Machine-learning estimates, not calculations

Cmcm Zr3AlN(010) on Fm-3m Ag(111) by ML-r2SCAN+rVV10 → work of separation 2.91 J/m²
Ta(110) coating on MgTiO₃(0001) by ML-r2SCAN+rVV10 (remark: this method failed a lab check: a work of adhesion's change between two substrates) → work of separation 1.85 J/m²
F4̄3m CdS(111)A on a R3̄m RbErS₂(0001) substrate by ML-r2SCAN+rVV10 → work of separation 0.32 J/m²
I4/mcm Mo5Si3(101) on P6/mmm BaAg5(11-21) by ML-r2SCAN+rVV10 → work of separation 2.54 J/m²
Sr(111) coating on MgTiO₃(101̄4) by ML-r2SCAN+rVV10 (remark: this method failed a lab check: a work of adhesion's change between two substrates) → work of separation 1.12 J/m²
P4₂/mnm MgF₂(100) on a R3̄m RbLaSe₂(101̄4) substrate by ML-r2SCAN+rVV10 → work of separation 0.6 J/m²
Pm3̄n Nb₃Ge(110) on an I4̄2d SiO₂(001) substrate by ML-r2SCAN+rVV10 (remark: this method failed a lab check: work of separation) → work of separation 2.72 J/m²
I4₁/amd HfSiO₄(110) on a Pmmm KAuO₂(010) substrate by ML-r2SCAN+rVV10 → work of separation 0.32 J/m²
Pm3̄m CuAu₃(110) on a C2/m Ni₃Sn₄(201̄) substrate by ML-r2SCAN+rVV10 → work of separation 2.18 J/m²
K(110) on V-ended V2AlC(0001) (211 MAX structure) by ML-r2SCAN+rVV10 (remark: this method has passed no lab check, and failed one on pairs that react) → work of separation 1.04 J/m²
Fm-3m ScSb(100) on Fm-3m BaS(100) by ML-r2SCAN+rVV10 (remark: this method failed a lab check: work of separation) → work of separation 0.45 J/m²
P2₁3 CoSi(110) on a Fm3̄m Rb₂Te(110) substrate by ML-r2SCAN+rVV10 (remark: this method failed a lab check: work of separation) → work of separation 0.72 J/m²